Compound; Method; Remark; Electron barrier [eV]
TiNi₂Ga/AlGaN₂(10-10) stack; ML-r2SCAN with HSE06 band edges; this method failed a lab check; 1.61
Ni₂Si/GaN(10-10) stack; ML-r2SCAN with HSE06 band edges; this method failed a lab check; 0.95
Tm on AlGaN2(000-1); ML-r2SCAN with HSE06 band edges; "this method failed a lab check; 4f levels left out"; 1.43
RhGe/CdS(10-10) stack; ML-r2SCAN with HSE06 band edges; this method failed a lab check; 0.35
TiPt₃/CdS(000-1) stack; ML-r2SCAN with HSE06 band edges; this method failed a lab check; 0.59
TaNi2 on BAs(110); ML-r2SCAN with HSE06 band edges; this method failed a lab check; 1.45
YRh₂/Si(100) stack, with segregated In; ML-r2SCAN with HSE06 band edges; this method failed a lab check; 0.49
CaBi₂/Si(100) stack; ML-r2SCAN with HSE06 band edges; this method failed a lab check; 0.33